Estimated by a model fitted to DFT

## RuO2(101) (P42/mnm)/BaS3(100) (P-421m) stack
estimated r²SCAN+rVV10 results
remark: this method failed a lab check: work of separation
work of separation per unit area: 0.74 J/m²